Estimated by a model fitted to DFT

{"compound": "germanium-I", "system": "(As_Ge–O_Ge) defect complex", "method": "ML-predicted HSE", "remark": "shallow levels aren't counted", "E(-/+) - E_VBM [eV]": 0.49}
{"compound": "diamond cubic silicon", "space_group": "Fd-3m", "system": "(Ni_i–Si_i) defect complex", "method": "ML-HSE", "remark": "shallow levels aren't counted", "E(-/0) - E_VBM [eV]": 1.04}
{"compound": "monoclinic hafnia", "system": "diffusion of interstitial Fe, q = +4", "method": "ML-estimated r²SCAN", "migration barrier [eV]": 3.06}
{"compound": "zincite (ZnO)", "system": "substitutional boron impurity at the zinc site adjacent to a substitutional sulfur impurity at the oxygen site", "method": "ML-predicted HSE", "binding energy of the complex for B_Zn^{+} + S_O^{0} -> (B_Zn-S_O)^{+} (energy released on pairing) [eV]": 0.39}
{"compound": "wurtzite gallium(III) nitride", "space_group": "P63mc", "system": "(B_Ga–Cu_Ga) defect complex", "method": "surrogate HSE", "remark": "shallow levels aren't counted", "E_CBM - E(0/+) [eV]": 3.08}
{"compound": "4H-silicon carbide", "system": "(Ag_Si–Al_Si) defect complex", "method": "estimated HSE", "binding energy of the complex for Ag_Si^{0} + Al_Si^{-} -> (Ag_Si-Al_Si)^{-} (energy released on pairing) [eV]": 0.1}
{"compound": "cubic scandia", "space_group": "Ia-3", "system": "(Ti_Sc–Fe_i) defect complex", "method": "ML-HSE", "binding energy of the complex for Ti_Sc^{-} + Fe_i^{0} -> (Ti_Sc-Fe_i)^{-} (energy released on pairing) [eV]": 0.56}
{"compound": "α-Al2O3", "space_group": "R-3c", "system": "Sc on Al's site next to interstitial O", "method": "surrogate HSE", "binding energy of the complex for neutral pair from neutral constituents (energy released on pairing) [eV]": 0.6}
{"compound": "BN", "space_group": "F-43m", "system": "Sn on B's site next to interstitial Li", "method": "ML-HSE", "binding energy of the complex for neutral pair from neutral constituents (energy released on pairing) [eV]": 3.13}
{"compound": "bromellite (beryllia)", "system": "(Ge_Be–Fe_i) defect complex", "method": "surrogate HSE", "remark": "shallow levels aren't counted", "E_CBM - E(2+/3+) [eV]": 5.96}
{"compound": "HfSiO4 (hafnium orthosilicate)", "space_group": "I41/amd", "system": "(Al_Hf–F_O) defect complex", "method": "ML-estimated HSE", "remark": "shallow levels aren't counted", "E(0/+) - E_VBM [eV]": 0.25}
{"compound": "wurtzite aluminum nitride", "system": "(Al_N–Ge_Al) defect complex", "method": "ML-predicted HSE", "binding energy of the complex for neutral pair from neutral constituents (energy released on pairing) [eV]": 3.32}
{"compound": "Cu2O", "space_group": "Pn-3m", "system": "Br migration by the interstitial mechanism, cuprite, charge -1", "method": "ML-estimated HSE", "migration barrier [eV]": 0.27}
{"compound": "fluorite calcium fluoride", "system": "(Ta_Ca–Cu_i) defect complex", "method": "ML-predicted HSE", "remark": "shallow levels aren't counted", "E(3-/2-) - E_VBM [eV]": 9.33}
{"compound": "monoclinic zirconium dioxide", "space_group": "P21/c", "system": "(F_O–Mn_Zr) defect complex", "method": "ML-predicted HSE", "binding energy of the complex for F_O^{0} + Mn_Zr^{2-} -> (F_O-Mn_Zr)^{2-} (energy released on pairing) [eV]": 0.65}
{"compound": "rhombohedral lithium tantalate", "system": "diffusion of interstitial Be, q = +2", "method": "ML-predicted r²SCAN", "migration barrier [eV]": 1.03}
{"compound": "α-quartz SiO2", "space_group": "P3221", "system": "F on O's site next to Li on Si's site", "method": "estimated HSE", "remark": "shallow levels aren't counted", "E(2-/-) - E_VBM [eV]": 3.66}
{"compound": "3C-gallium(III) phosphide", "system": "(F_P–V_Ga) defect complex", "method": "surrogate HSE", "binding energy of the complex for F_P^{2+} + V_Ga^{2-} -> (F_P-V_Ga)^{0} (energy released on pairing) [eV]": 2.92}
{"compound": "C (carbon)", "space_group": "Fd-3m", "system": "(P_C–O_i) defect complex", "method": "ML-HSE", "binding energy of the complex for n-type limit, E_F = E_c (energy released on pairing) [eV]": 2.75}
{"compound": "zinc-blende gallium(III) arsenide", "system": "(Cd_Ga–C_i) defect complex", "method": "estimated HSE", "binding energy of the complex for E_F = E_v + E_g/2 (energy released on pairing) [eV]": 0.28}
{"compound": "InGaZnO4", "space_group": "P2/m", "system": "Fe on In's site next to Li on Zn's site, an ordered alloy", "method": "ML-estimated HSE", "binding energy of the complex for E_F = E_v + E_g/2 (energy released on pairing) [eV]": 0.01}
{"compound": "rhombohedral LaAlO3", "space_group": "R-3c", "system": "Zr on La's site next to interstitial H", "method": "ML-predicted HSE", "binding energy of the complex for Zr_La^{+} + H_i^{+} -> (Zr_La-H_i)^{2+} (energy released on pairing) [eV]": 0.31}
{"compound": "rhombohedral yttrium oxyfluoride", "system": "Ba–vacancy pair moving on the Y sublattice, q = -4", "method": "ML-r²SCAN", "migration barrier [eV]": 2.98}
{"compound": "HfZrO4", "space_group": "Pc", "system": "In on Zr's site next to Zn on Hf's site, an ordered alloy", "method": "surrogate HSE", "binding energy of the complex for In_Zr^{-} + Zn_Hf^{2-} -> (In_Zr-Zn_Hf)^{3-} (energy released on pairing) [eV]": -0.16}